Sr₂PtF₆ (#14) (for T = 300 K) was studied in ML-r2SCAN, where its lattice thermal diffusivity (D_lat) equals 0.8 mm²/s.
Within ML-r2SCAN, SrGa₂P₂ (#14) (for T = 300 K) is found to have a lattice thermal diffusivity (D_lat) of 2.6 mm²/s.
Within ML-r2SCAN, BaCa(SO₄)₂ (#147) (for T = 300 K) is found to have a lattice thermal diffusivity (D_lat) of 0.6 mm²/s.
GeSeS (#14) (for T = 300 K) was studied in ML-r2SCAN+rVV10, where its lattice thermal diffusivity (D_lat) equals 1.8 mm²/s.
Within ML-r2SCAN, Li₆Mg₂(CO₃)₄(SO₄) (#203) (for T = 300 K) is found to have a lattice thermal diffusivity (D_lat) of 0.9 mm²/s.
Within ML-r2SCAN+U, Co₅Ni₃Ag₂F₁₉ (#111) (for T = 300 K) is found to have a lattice thermal diffusivity (D_lat) of 0.8 mm²/s.
Pb₂HfO₄ (#166) (for T = 300 K) was studied in ML-r2SCAN+U, where its lattice thermal diffusivity (D_lat) equals 1.6 mm²/s.
NiGeF₆ (#163) (for T = 300 K) was studied in ML-r2SCAN+U, where its lattice thermal diffusivity (D_lat) equals 2.8 mm²/s.
Within ML-r2SCAN+rVV10, NaBSe₂ (#166) (for T = 300 K) is found to have a lattice thermal diffusivity (D_lat) of 0.5 mm²/s.
Ag3P11 (Cm) (at 300 K) was studied in ML-r2SCAN, where its lattice thermal diffusivity (D_lat) equals 1.2 mm²/s.
Li₈ZrO₆ (#129) (for T = 300 K) was studied in ML-r2SCAN, where its lattice thermal diffusivity (D_lat) equals 1.4 mm²/s.
Ac₅Yb₃Gd₂S₁₅ (#63) (for T = 300 K) was studied in ML-r2SCAN, where its lattice thermal diffusivity (D_lat) equals 1.4 mm²/s.
Within ML-r2SCAN, neodymium gallate (NdGaO₃) (#185) (for T = 300 K) is found to have a lattice thermal diffusivity (D_lat) of 3.2 mm²/s.
calcium hexafluoroplatinate (CaPtF₆) (#14) (for T = 300 K) was studied in ML-r2SCAN, where its lattice thermal diffusivity (D_lat) equals 0.6 mm²/s.
Within ML-r2SCAN, Mg₁₃Sb₃AuO₂₀ (#2) (for T = 300 K) is found to have a lattice thermal diffusivity (D_lat) of 1.8 mm²/s.
GeSiTe₃ (#148) (for T = 300 K) was studied in ML-r2SCAN, where its lattice thermal diffusivity (D_lat) equals 1.2 mm²/s.
Ra₃NiMnO₆ (#167) (for T = 300 K) was studied in ML-r2SCAN+U, where its lattice thermal diffusivity (D_lat) equals 1.7 mm²/s.
double perovskite Ca₂LaTaO₆ (for T = 300 K) was studied in ML-r2SCAN, where its lattice thermal diffusivity (D_lat) equals 0.7 mm²/s.
Within ML-r2SCAN, YMgAg₃F₈ (#26) (for T = 300 K) is found to have a lattice thermal diffusivity (D_lat) of 0.36 mm²/s.
K₂Te₅ (#12) (for T = 300 K) was studied in ML-r2SCAN+rVV10, where its lattice thermal diffusivity (D_lat) equals 0.7 mm²/s.
Na₂RbPaSe₄ (#10) (for T = 300 K) was studied in ML-r2SCAN+rVV10, where its lattice thermal diffusivity (D_lat) equals 1.0 mm²/s.
copper diphosphide (CuP₂) (#14) (for T = 300 K) was studied in ML-r2SCAN, where its lattice thermal diffusivity (D_lat) equals 1.3 mm²/s.
Be2ZnH6N3Cl3 (Pmma) (at 300 K) was studied in ML-r2SCAN+rVV10, where its lattice thermal diffusivity (D_lat) equals 0.9 mm²/s.
Li₃MgBi₂Au₃Se₇ (#2) (for T = 300 K) was studied in ML-r2SCAN, where its lattice thermal diffusivity (D_lat) equals 0.4 mm²/s.
Mg₁₆Sc₄Sn₂PS₂₅ (#2) (for T = 300 K) was studied in ML-r2SCAN+rVV10, where its lattice thermal diffusivity (D_lat) equals 1.1 mm²/s.
NiCeF₆ (#163) (for T = 300 K) was studied in ML-r2SCAN+U, where its lattice thermal diffusivity (D_lat) equals 1.2 mm²/s.
Th₄Mn₂CuNiO₁₂ (#156) (for T = 300 K) was studied in ML-r2SCAN+U, where its lattice thermal diffusivity (D_lat) equals 1.3 mm²/s.
Within ML-r2SCAN+U, LiNdW₂O₈ (#15) (for T = 300 K) is found to have a lattice thermal diffusivity (D_lat) of 0.9 mm²/s.
Ra₅Se₄S (#71) (for T = 300 K) was studied in ML-r2SCAN+rVV10, where its lattice thermal diffusivity (D_lat) equals 3.6 mm²/s.
Within ML-r2SCAN+U, RbBaSiO3(OH) (P21) (at 300 K) is found to have a lattice thermal diffusivity (D_lat) of 0.6 mm²/s.
Within ML-r2SCAN, K₄Zn₃O₅ (#50) (for T = 300 K) is found to have a lattice thermal diffusivity (D_lat) of 0.6 mm²/s.
Within ML-r2SCAN, LiBeAs (#129) (for T = 300 K) is found to have a lattice thermal diffusivity (D_lat) of 3.4 mm²/s.